Predictions of a model fitted to DFT for known or invented materials (not simulated directly):

Calculations on Sc₀.₈₁Al₀.₁₉O₁.₅ glass with an ML model of a learned potential yield a density of 3.72 g/cm³.